# Surrogate-model predictions (not first-principles results)

Crystal; Theory; Remark; Work of separation [J/m²]
InSb(100) (F4̄3m) with a ZnAl₂Te₄(100) (I4̄) overlayer; ML-r²SCAN+rVV10; this method failed a lab check; 0.89